Approximate values from a learned model (not first-principles results)

ML-RPBE run on CuRh2Se4 in Fd-3m, (100) surface finished: E_ads(H) from RPBE = -0.15 eV
ML-RPBE run on Nb3Pt3S8Se6W in P312, (2-1-11) surface finished: RPBE adsorption energy of CH3 = 0.29 eV
an ML model of the study of adsorption in HSE06+D4 (starting from r²SCAN's structures) run on Co2O6Zr in P-31m, (0001) surface finished: adsorption energy ΔE_N calculated with HSE06+D4 = 2.21 eV
ML-RPBE run on CNi3Zr3 in Fd-3m, (111) surface finished: E_ads(H) from RPBE = -0.87 eV
ML-DFT-r2SCAN run on Ni9O10Zn in P-1, (120) surface finished: *H2O adsorption energy ΔE from r2SCAN = -0.68 eV
ML-RPBE run on Be15Mo6Ni8 in Fm-3m, (110) surface finished: E_ads(N) from RPBE = -1.72 eV
ML-RPBE run on GaMnO3 in P-1, (1-10) surface finished: E_ads(N) from RPBE = 2.29 eV
ML-RPBE run on Mn13Pt6Sb13 in R3, (10-11) surface finished: E_ads(O) from RPBE = 0.31 eV
ML-DFT-r2SCAN run on LaHo4Ni6P4 in Cmmm, (010) surface finished: *OH adsorption energy ΔE from r2SCAN = -2.26 eV
ML-DFT-r2SCAN run on CeMg in P4/mmm, (110) surface finished: *H2O adsorption energy ΔE from r2SCAN = -0.75 eV
ML-DFT-r2SCAN run on Ba2BiIn in Fm-3m, (111) surface finished: E_ads(F) from r2SCAN = -2.40 eV
an ML model of the study of adsorption in HSE06+D4 (starting from r²SCAN's structures) run on P4PdSi3 in P-43m, (100) surface finished: adsorption energy E_ads of OH calculated using HSE06 with the D4 dispersion correction = -1.03 eV